| Crystal | Space group | Functional | Predicted bandgap energy [eV] |
|---|---|---|---|
| C10H18N8S2 | P1 | ML-HSE06 | 4.6 |
| monoclinic AlGeO2N | #9 | ML-GW (G₀W₀@r2SCAN) | 5.7 |
| monoclinic Rb2ScNpS4 | #10 | ML-HSE06 | 1.3 |
| cubic NaPbRuSiO6 | #216 | ML-HSE06 | 0.5 |
| tetragonal LiBa16Ag7Y8O32 | #139 | ML-HSE06 | 3.3 |
| orthorhombic NaGa16Cu3Bi12O8 | #40 | ML-HSE06 | 0.0 |
| rhombohedral Sr6LiAgSb2O12 | #167 | ML-GW (G₀W₀@r2SCAN) | 4.2 |
| trigonal CrCuSb2 | #164 | ML-HSE06 | 0.0 |
| Mg8Zn5SiO15 | R3 | ML-HSE06 | 4.1 |
| monoclinic Rb3CaIn3P4 | #11 | ML-HSE06 | 1.4 |
| orthorhombic Y7Au2Se2 | #44 | ML-HSE06 | 0.0 |
| orthorhombic CsClOF4 | #62 | ML-HSE06 | 6.3 |
| monoclinic Na5LaEuTeO8 | #9 | ML-HSE06 | 1.2 |
| monoclinic Mg9Cr6Pd24Ru2 | #12 | ML-HSE06 | 0.0 |
| triclinic RuV2O5 | #1 | ML-HSE06 | 1.0 |
| trigonal SnZrI6 | #163 | ML-HSE06 | 2.2 |